Machine-learning estimates for possibly hypothetical materials.

[ML-PBEsol + SOC] Ta2NbC3 (space group I4/mmm): bulk resistivity at room temperature = 19.4 μΩ·cm
[ML-DFT (r2SCAN)] Cu₂TiGa (space group Fm3̄m, cubic): bulk resistivity at room temperature = 18.0 μΩ·cm
[ML-DFT-PBEsol] PdAg₅ (space group Pmma, orthorhombic): bulk resistivity at room temperature = 2.33 μΩ·cm
[ML-DFT-PBEsol] AuGaTe₃ (space group P1̄, triclinic): bulk resistivity at room temperature = 93 μΩ·cm